Surrogate-model predictions for real and hypothetical materials (not calculations)

With ML-r²SCANh, we obtain for ScZn₃N₃ in #194 (remark: without LO-TO splitting) a maximum zone-center phonon frequency (no LO-TO splitting) of 668 cm-1. Calculations on Ba(110) on BeAl₂O₄(100) (olivine structure) with ML-r²SCAN+rVV10 with HSE06 band edges yield an n-type Schottky barrier height of 3.56 eV. Calculations on Cs₂SiO₄H₂ in #2 with ML-DFT (r2SCAN) yield an ε∞ of 2.51. Calculations on MoB₂(101̄1) on top of ZnSe(110) with ML-r²SCAN+rVV10 (remark: this method failed a lab check) yield a work of interfacial separation of 1.58 J/m². With ML-r²SCAN+D3, we obtain for amorphous As₂₅Sb₃₉Se₃₆ (at.%) (remark: a learned potential made the glass) a formation energy per atom (ΔEf) of -0.05 eV/atom. Calculations on TiN(001) on Al₂O₃(011̄2) (corundum structure) with ML-r²SCAN+rVV10 with HSE06 band edges yield an n-type Schottky barrier height of 3.33 eV. Calculations on ScZnRbS₃ in #63 with ML-r²SCAN+rVV10 yield an estimated VBM–CBM gap of 2.46 eV. Calculations on the SrAl₄O₇(100)/BaZnF₄(110) heterointerface, lattice match 2 with ML-r²SCAN+rVV10 with HSE06 band edges yield a band offset VBM(SrAl₄O₇) − VBM(BaZnF₄) of 1.57 eV. With ML-HSE06 + spin-orbit coupling, we obtain for the GaP/AlAs heterojunction, strained to GaAs₀.₄₃₇₅P₀.₅₆₂₅ (001) (remark: this method failed a lab check) a band offset VBM(GaP) − VBM(AlAs) of 0.05 eV. Calculations on amorphous (Al₂O₃)₀.₃₈₉(HfO₂)₀.₃₆₁(SiO₂)₀.₂₅ with ML-r²SCAN with HSE06's shift (remark: a learned potential made the glass; this method failed a lab check) yield an estimated Tauc gap energy ET of 6.00 eV. With ML-DFT (r2SCAN), we obtain for Mo₄Ti₃C₇ in #166 a plasma energy of 2.87 eV. Calculations on the (10-17) surface of W3Mn20C6 in R-3m with ML-DFT (r2SCAN) yield a surface energy per unit area of 2.12 J/m². With ML-DFT (r2SCAN), we obtain for Y₂Sr₂O₅ in #12 a rigidity modulus of 58 GPa. With ML-hybrid DFT (HSE06), we obtain for PbKCs₂Cl₆ in #139 an estimated VBM–CBM gap of 0.66 eV. With ML-r²SCAN+rVV10, we obtain for AlSrSb₂ in #15 a K0 of 37.5 GPa. Calculations on Sr₃O₂Se in #71 with ML-r²SCAN+rVV10 yield an electron band mass of 0.45 m₀.